Crystal & Functional & Work of adhesion W$_{adh}$ for rigid separation [J m-2] \\
\hline
ZrN(100)/Bi$_{2}$Te$_{3}$ monolayer contact & ML-r2SCAN+rVV10 & 1.15 \\
VTe$_{2}$/BiOBr monolayer contact & ML-r2SCAN+rVV10 & 0.23 \\